Crystal	Symmetry	Case	Functional	Result
NiCu6Sb	P4/nmm	-	ML-r²SCAN	E_f 0.03 eV/atom
CaTaO4	P-1	Ca diffusion via vacancies, ion charge: 2, path: the easiest	ML-r2SCAN on a learned potential's paths	diffusion energy barrier 1.62 eV